Estimates, from a fitted model

The ML-estimated lattice parameter a of Na14Se2N8O (P-3) is close to 9.1 Å.
The ML-estimated lattice parameter a of FeIn3 (P42/mnm) is close to 7.1 Å.